ML-r2SCAN+U gives BaNi3O6(001) in C2/m, no. 12 an energy of filled surface states above the top of the valence band of 0.157 eV.

ML-r2SCAN meta-GGA gives RaGe(AsO4)2(100) in C2/m, no. 12 an energy of filled surface states above the top of the valence band of 1.09 eV.

ML-r2SCAN meta-GGA predicts that CuHAsO4(10-11) in R-3, no. 148 has an energy of filled surface states above the top of the valence band of 0.251 eV.

ML-r2SCAN+rVV10 gives the (001) surface of Ca4La4YSc3Te16 in P-1 an energy of filled surface states above the top of the valence band of 0.207 eV.

ML-r2SCAN meta-GGA gives Ba2(O2)F2(20-1) in C2/m, no. 12 an energy of filled surface states above the top of the valence band of 0.226 eV.

ML-r2SCAN meta-GGA predicts that a (121) slab of cadmium metastannate (CdSnO3) in Imma, no. 74 has an energy of filled surface states above the top of the valence band of 0.436 eV.

ML-r2SCAN+U gives CaYGaGeO6(100) in Pm, no. 6 an energy of filled surface states above the top of the valence band of 0.479 eV.

ML-r2SCAN meta-GGA gives CaH2As2O7(010) in C2/c, no. 15 an energy of filled surface states above the top of the valence band of 0.377 eV.

ML-r2SCAN+rVV10 gives K3In2Cl9(01-12) in R-3c, no. 167 an energy of filled surface states above the top of the valence band of 0.225 eV.

ML-r2SCAN meta-GGA gives the (110) surface of Ba4B6O12Se in I-43m an energy of filled surface states above the top of the valence band of 0.58 eV.

ML-r2SCAN meta-GGA predicts that AsVO5(100) in Pnma, no. 62 has an energy of filled surface states above the top of the valence band of 0.414 eV.

ML-r2SCAN meta-GGA predicts that a (101) slab of calcium fluoride (CaF2) in Pnma, no. 62 has an energy of filled surface states above the top of the valence band of 0.450 eV.

ML-r2SCAN meta-GGA gives Na4CdOF4(107) in I4/mmm, no. 139 an energy of filled surface states above the top of the valence band of 0.291 eV.

ML-r2SCAN meta-GGA gives the (10-10) surface of BaMn2GeS4 in P3121 an energy of filled surface states above the top of the valence band of 0.234 eV.

ML-r2SCAN+rVV10 predicts that MnBi2Se4(101) in I-42m, no. 121 has an energy of filled surface states above the top of the valence band of 0.192 eV.

ML-r2SCAN+rVV10 predicts that PbLa2Te4(100) in C2/m, no. 12 has an energy of filled surface states above the top of the valence band of 0.144 eV.